{"formula": "interface between copper(001) and barium fluoride (110) (fluorite type)", "xc": "ML-r2SCAN+rVV10", "remark": "this method failed a lab check", "interfacial cleavage energy [J/m2]": 0.42}
{"formula": "Pt(001) on B-ended Mo2B(001) (CuAl2 structure)", "xc": "ML-r2SCAN+rVV10", "remark": "this method failed a lab check", "interfacial cleavage energy [J/m2]": 4.87}
{"formula": "Al(001) on YVO4(100) (zircon structure)", "xc": "ML-r2SCAN+rVV10", "remark": "this method failed a lab check", "interfacial cleavage energy [J/m2]": 0.81}
{"formula": "Re(0001) on BaF2(111) (fluorite structure)", "xc": "ML-r2SCAN+rVV10", "remark": "this method failed a lab check", "interfacial cleavage energy [J/m2]": 0.60}
{"formula": "interface between strontium(001) and Mo-terminated trimolybdenum silicide (110) (A15 type)", "xc": "ML-r2SCAN+rVV10", "remark": "this method failed a lab check", "interfacial cleavage energy [J/m2]": 1.93}
{"formula": "interface between nickel monoaluminide (110) and calcium tungstate (001) (scheelite type)", "xc": "ML-r2SCAN+rVV10", "remark": "this method failed a lab check", "interfacial cleavage energy [J/m2]": 0.51}
{"formula": "interface between calcium(111) and zirconium carbide (001) (rock salt type)", "xc": "ML-r2SCAN+rVV10", "remark": "this method failed a lab check", "interfacial cleavage energy [J/m2]": 1.52}
{"formula": "interface between copper(001) and disilicon dinitride oxide (010) (sinoite type)", "xc": "ML-r2SCAN+rVV10", "remark": "this method failed a lab check", "interfacial cleavage energy [J/m2]": 1.86}
{"formula": "Ga(010) on Al-ended LiAlO2(101) (γ-LiAlO2 structure)", "xc": "ML-r2SCAN+rVV10", "remark": "this method failed a lab check", "interfacial cleavage energy [J/m2]": 1.23}
{"formula": "interface between scandium(0001) and C-terminated molybdenum monocarbide (0001) (tungsten carbide type)", "xc": "ML-r2SCAN+rVV10", "remark": "this method failed a lab check", "interfacial cleavage energy [J/m2]": 6.27}
{"formula": "interface between silver(111) and niobium pentoxide (111) (B-type pentoxide type)", "xc": "ML-r2SCAN+rVV10", "remark": "this method failed a lab check", "interfacial cleavage energy [J/m2]": 0.65}
{"formula": "Sc(0001) on W2B(101) (CuAl2 structure)", "xc": "ML-r2SCAN+rVV10", "remark": "this method failed a lab check", "interfacial cleavage energy [J/m2]": 4.38}
{"formula": "Fe(110) on Al-ended Ti3AlC2(0001) (312 MAX structure)", "xc": "ML-r2SCAN+rVV10", "remark": "this method failed a lab check", "interfacial cleavage energy [J/m2]": 3.89}
{"formula": "La(111) on TiAl-ended Ti3AlC(001) (antiperovskite structure)", "xc": "ML-r2SCAN+rVV10", "remark": "this method failed a lab check", "interfacial cleavage energy [J/m2]": 2.16}
{"formula": "interface between copper(111) and Hf-terminated hafnium diboride (0001) (aluminium diboride type)", "xc": "ML-r2SCAN+rVV10", "remark": "this method failed a lab check", "interfacial cleavage energy [J/m2]": 4.29}
{"formula": "interface between silver(111) and Sn-terminated strontium stannate (010) (orthorhombic perovskite type)", "xc": "ML-r2SCAN+rVV10", "remark": "this method failed a lab check", "interfacial cleavage energy [J/m2]": 1.22}
{"formula": "Mo(110) on TiSi2(010) (C54 structure)", "xc": "ML-r2SCAN+rVV10", "remark": "this method failed a lab check", "interfacial cleavage energy [J/m2]": 4.31}
{"formula": "interface between nickel monoaluminide (110) and titanium dioxide (001) (anatase structure)", "xc": "ML-r2SCAN+rVV10", "remark": "this method failed a lab check", "interfacial cleavage energy [J/m2]": 1.16}
{"formula": "Al(111) on Mo-ended Mo3Si(001) (A15 structure)", "xc": "ML-r2SCAN+rVV10", "remark": "this method failed a lab check", "interfacial cleavage energy [J/m2]": 3.30}
{"formula": "interface between vanadium(110) and silica(100) (rutile structure)", "xc": "ML-r2SCAN+rVV10", "remark": "this method failed a lab check", "interfacial cleavage energy [J/m2]": 1.43}
{"formula": "interface between tantalum(110) and calcium oxide (001) (rock salt type)", "xc": "ML-r2SCAN+rVV10", "remark": "this method failed a lab check", "interfacial cleavage energy [J/m2]": 1.20}
{"formula": "interface between platinum(111) and B-terminated dimolybdenum boride (001) (CuAl2 type)", "xc": "ML-r2SCAN+rVV10", "remark": "this method failed a lab check", "interfacial cleavage energy [J/m2]": 4.52}
{"formula": "Ir(111) on ZrN(001) (rock salt structure)", "xc": "ML-r2SCAN+rVV10", "remark": "this method failed a lab check", "interfacial cleavage energy [J/m2]": 3.91}
{"formula": "interface between tungsten(110) and carbon(0001) (graphite structure)", "xc": "ML-r2SCAN+rVV10", "remark": "this method failed a lab check", "interfacial cleavage energy [J/m2]": 0.83}
{"formula": "Ca(001) on PbF2(110) (fluorite structure)", "xc": "ML-r2SCAN+rVV10", "remark": "this method failed a lab check", "interfacial cleavage energy [J/m2]": 2.38}
{"formula": "interface between scandium(0001) and Ti-terminated Ti2GaC(0001) (211 MAX type)", "xc": "ML-r2SCAN+rVV10", "remark": "this method failed a lab check", "interfacial cleavage energy [J/m2]": 3.52}
{"formula": "Ni(111) on LaGaO3(120) (orthorhombic perovskite structure)", "xc": "ML-r2SCAN+rVV10", "remark": "this method failed a lab check", "interfacial cleavage energy [J/m2]": 1.51}
{"formula": "interface between platinum(001) and strontium fluoride (110) (fluorite type)", "xc": "ML-r2SCAN+rVV10", "remark": "this method failed a lab check", "interfacial cleavage energy [J/m2]": 0.58}
{"formula": "interface between nickel(111) and dimolybdenum carbide (110) (ζ-Fe2N type)", "xc": "ML-r2SCAN+rVV10", "remark": "this method failed a lab check", "interfacial cleavage energy [J/m2]": 4.20}
{"formula": "interface between gold(111) and ditungsten carbide (111) (ζ-Fe2N type)", "xc": "ML-r2SCAN+rVV10", "remark": "this method failed a lab check", "interfacial cleavage energy [J/m2]": 2.89}
{"formula": "interface between rhenium(0001) and Zr-terminated zirconium diboride (0001) (aluminium diboride type)", "xc": "ML-r2SCAN+rVV10", "remark": "this method failed a lab check", "interfacial cleavage energy [J/m2]": 4.98}
{"formula": "interface between chromium(110) and cadmium fluoride (111) (fluorite type)", "xc": "ML-r2SCAN+rVV10", "remark": "this method failed a lab check", "interfacial cleavage energy [J/m2]": 1.64}